Properties predicted by machine learning for known or invented materials (not simulated directly).

According to ML-r²SCAN, a film of ScPd₂Ga on gallium arsenide (100) has an interface energy of 0.58 J/m².
At the ML-r²SCAN level, a film of ZrVSi on zinc oxide (000-1) shows an interface energy of -2.84 J/m².